Output of a DFT surrogate for possibly hypothetical materials:

amorphous Sb16Ca28S49Te7; ML-r2SCAN+rVV10 (remark: a learned potential made the glass); modulus of elasticity in tension 32.4 GPa
LaAg4Al2 (space group Cmmm), (131) surface; ML-r²SCAN; electron work function 3.96 eV
In0.125Al0.8125Ga0.0625As0.125P0.875/InGaAs (In content 18.75%) heterojunction, coherently strained to (001)-oriented GaAs; ML-HSE06 + spin-orbit coupling (remark: this method failed a lab check); band offset CBM(In0.1875Ga0.8125As) − CBM(In0.125Al0.8125Ga0.0625As0.125P0.875) -0.07 eV
BiSe2 (space group Pm); ML-r2SCAN+rVV10; E_form -0.32 eV/atom
(001)-oriented AlGeTiZn2 surface (space group P4/nmm); ML-r²SCAN; electron work function 4.36 eV
C14H13AgClN5O4 (space group P2_1/m); ML-r2SCAN+rVV10; elastic shear modulus 6.4 GPa
amorphous Si48Al47Y5 oxide; ML-r²SCAN (remark: a learned potential made the glass); formation energy E_f -3.05 eV/atom
a-Si0.42Sc0.31La0.27O1.16N0.37; ML-r²SCAN (remark: a learned potential made the glass); formation energy E_f -2.91 eV/atom
a-SiO2/a-HfO2 heterostructure with a ternary oxide interlayer of 50 cation% Sc and 50 cation% Sm; ML-r²SCAN (remark: a learned potential made the glass; this method failed a lab check; the HfO2 is largely crystalline); threshold-voltage change (ΔVTH) -0.325 V
amorphous Ta64B19Sr14Ni3 oxide; ML-r2SCAN+rVV10 (remark: a learned potential made the glass); ΔEf -2.98 eV/atom
AlGaN (Al content 93.75%)/AlAs heterojunction, coherently strained to (10−10)-oriented Al0.625Ga0.375N; ML-HSE06 + spin-orbit coupling (remark: this method failed a lab check); band offset CBM(AlAs) − CBM(Al0.9375Ga0.0625N) -0.82 eV
CdO2 (space group Pa-3); ML-r²SCAN; electron effective mass m* 2.03 m_e
hexagonal InGaO3(11-20)/cubic GeTe(110) heterointerface; ML-r2SCAN+rVV10 with HSE06 band edges; band offset VBM(InGaO3) − VBM(GeTe) -3.53 eV
CsTi3Bi3 (space group Immm), (011) surface; ML-r²SCAN; E_surf 0.32 J m-2
P-3m1 MgBe2N2(10-11) on Fm-3m Na2Se(111); ML-r2SCAN+rVV10 (remark: this method failed a lab check); work of separation per unit area 0.34 J m-2
LaO4Ta (space group C2/c), interstitial oxygen, Δμ at the growth limit of lowest defect ΔHf; ML-r2SCAN with HSE06 band edges (remark: further charges may be stable); defect formation enthalpy with the Fermi energy at midgap 1.67 eV